ML-r²SCAN+rVV10 shifted to the HSE06 gap gives Cs4BePoI6Cl4 [I4/mmm] an estimated onset above band gap of 0.18 eV.

ML-r²SCAN+U+rVV10 shifted to the HSE06 gap gives K2CuScCl6 [P-3m1] an estimated onset above band gap of 0.08 eV.

ML-r²SCAN+rVV10 shifted to the HSE06 gap gives Ag2Ge3Br8 [C2/m] an estimated onset above band gap of 0.32 eV.

ML-r²SCAN+U shifted to the HSE06 gap gives Pb2Mo(AsO4)(As2O7) [P21/c] an estimated onset above band gap of 0.16 eV.

ML-r²SCAN+rVV10 shifted to the HSE06 gap predicts that LiInSiAs2S [C2/m] has an estimated onset above band gap of 0.47 eV.

ML-r²SCAN+U shifted to the HSE06 gap predicts that Co2GeF8 [P-1] has an estimated onset above band gap of 0.30 eV.

ML-r²SCAN+rVV10 shifted to the HSE06 gap gives LiSn2O3(OH)3 [P1] an estimated onset above band gap of 0.22 eV.

ML-r²SCAN shifted to the HSE06 gap predicts that Ba3TaN3Br2 [P63cm] has an estimated onset above band gap of 0.33 eV.